# Machine-learning estimates for real and hypothetical materials (not first-principles results)

ML-r²SCAN+rVV10 run on ML BiOI/TiSe₂ interface finished: unrelaxed work of separation = 0.2 J/m²
ML-r²SCAN+rVV10 with HSE06 band edges run on P3̄m1 SnS₂(0001) on top of Pna2₁ ZnSiN₂(120) finished: valence offset (film less substrate) = -0.2 eV
ML-r²SCAN+rVV10 run on tetragonal K₂BeGeTe₄ (I4̄2m, No. 121), V_Te× defect, Te-rich limit finished: formation energy = 1.4 eV
ML-r²SCAN run on crystalline Mo₃VN₄ deposited on amorphous ZrO₂ (remark: a learned potential made the glass) finished: unrelaxed work of separation = 2.1 J/m²
ML-r²SCAN+rVV10 run on amorphous Si-Cr-N-H (21 at.% Cr, 21 at.% N and 14 at.% H, balance Si, ρ = 2.306 g/cm³) (remark: a learned potential made the glass) finished: formation energy = -0.2 eV/atom
ML-r²SCAN+rVV10 run on amorphous Se-Sb-As (35 at.% Sb and 25 at.% As, balance Se) (remark: a learned potential made the glass) finished: Young's modulus = 22 GPa
ML-r²SCAN+rVV10 run on MoSi₂(001) (molybdenum disilicide structure) with a Cr(110) overlayer (remark: this method failed a lab check) finished: work of separation = 4.2 J/m²
ML-r²SCAN+rVV10 run on Ag2Bi3IrO6 (P1) finished: formation energy = -0.9 eV/atom